Estimated by a model fitted to DFT

ML-r²SCAN+rVV10 predicts that Fd-3m LaRu2(110) on Fm-3m Ca(110) has a W$_{sep}$ of 2.3 J m-2.